# Learned estimates of DFT results (not simulated directly)

SiMgBO$_x$N$_y$ glass (Si:Mg:B = 53:39:8, O:N = 80:20); ML-r²SCAN+rVV10 (remark: a learned potential made the glass); Young modulus: 109 GPa
SiS2 [I-42d], P on Si's site; an ML model of the study of a defect (r²SCAN, against HSE06's band edges) (remark: further charges may be stable); formation energy of the defect with the Fermi level at mid-gap, under growth conditions that favour it: 0.72 eV
TiLaO$_x$N$_y$ glass (Ti:La = 67:33, O:N = 64:36); ML-r²SCAN+rVV10 (remark: a learned potential made the glass); ΔE$_{form}$: -2.83 eV per atom
Ga$_{0.13}$Ag$_{0.13}$Se$_{0.74}$ glass; ML-r²SCAN+rVV10 (remark: a learned potential made the glass); ΔE$_{form}$: -0.13 eV per atom